Machine-learning estimates, not calculations

R3̄m RbHoO₂ (101̄4)/Fm3̄m KCl (110) interface / ML-r2SCAN+rVV10 / work of separation: 0.41 J/m²
Fm-3m Pb(100) on Pnnm CaBr2(100) / ML-r2SCAN+rVV10 (remark: this method failed a lab check: work of separation) / work of separation: 0.23 J/m²
P4/mmm K₂PdCl₄ (100)/I4̄2d CaGeN₂ (110) interface / ML-r2SCAN+rVV10 / work of separation: 0.4 J/m²
Os (0001) coating on MoO₃ (100) / ML-r2SCAN+rVV10 (remark: this method failed a lab check: a work of adhesion's change between two substrates) / work of separation: 1.2 J/m²
P63/mmc Mg(10-10) on R-3m Bi(0001) / ML-r2SCAN+rVV10 / work of separation: 0.69 J/m²
P4₂/mnm RuO₂ (110)/Fm3̄m Ir (100) interface / ML-r2SCAN+rVV10 / work of separation: 2.63 J/m²
Fm3̄m Cu (110)/I4₁/a BaMoO₄ (101) interface / ML-r2SCAN+rVV10 (remark: this method failed a lab check: work of separation) / work of separation: 0.81 J/m²
I4/mmm TiAl₃ (001)/F4̄3m GaN (110) interface / ML-r2SCAN+rVV10 (remark: this method failed a lab check: work of separation) / work of separation: 2.53 J/m²
P4/nmm SrTiN₂ (001)/Fm3̄m NaCl (100) interface / ML-r2SCAN+rVV10 / work of separation: 0.91 J/m²
Pmmn CuTe(001) on P63/mmc Ti(10-10) / ML-r2SCAN+rVV10 / work of separation: 2.29 J/m²
Im3̄m W (100)/Pm3̄m TiRu (110) interface / ML-r2SCAN+rVV10 / work of separation: 5.17 J/m²
Pm3̄m Sr₃SnO (100)/Fm3̄m Ag (110) interface / ML-r2SCAN+rVV10 / work of separation: 1.62 J/m²